Formula; Space group; Functional; Bulk modulus B [GPa]
LaFeRuGa₂; I4̄m2; ML-r2SCAN; 99
CuAlSbS₄; Imma; ML-r2SCAN; 82
Hf₃Ga₄Zn₇; C2/m; ML-r2SCAN; 116
TaFe₄Ge₄; I4/m; ML-r2SCAN; 100
Y₂Fe₃Si; P6₃/mmc; ML-r2SCAN; 101
Y₄NS₃; P4/mmm; ML-r2SCAN; 105
NaBiTeS; P2₁/m; ML-r2SCAN+rVV10; 36
Ge₃Te₂Se; Immm; ML-r2SCAN+rVV10; 54